These calculated values have been blurred a little, so none is exact

## monoclinic HfO2 in P21/c, one O atom in an interstitial position paired with substitutional Si on the Hf site at nearest-neighbour distance
approximate HSE06 results
association energy for Si_Hf(0) + O_i(+1) → Si_Hf–O_i(+1): 1.29 eV

## hexagonal GeO2, hafnium atom occupying a germanium site paired with hafnium on the germanium site
approximate HSE06 results
energy lowering upon pairing, Hf_Ge(0) + Hf_Ge(0) → Hf_Ge–Hf_Ge(0): -0.08 eV

## cuprite Cu2O, vacancy on the Cu sublattice in the first coordination shell of N occupying one O site
approximate HSE06 results
remark: the host may rearrange around v_Cu(0)
binding energy evaluated at the valence band's top: 0.26 eV

## α-Al2O3, C-on-Al substitution in the first coordination shell of one Hf atom in place of a host Al atom
approximate HSE06 results
remark: C_Al–Hf_Al(-4) can rearrange into a lower defect; C_Al–Hf_Al(-4) has rearranged away from the named sites; the host may rearrange around C_Al–Hf_Al(-4); C_Al–Hf_Al(-4) may not be converged; the host may rearrange around C_Al(-3)
binding energy (positive if they attract) (C_Al(-3) + Hf_Al(-1) → C_Al–Hf_Al(-4)): 4.51 eV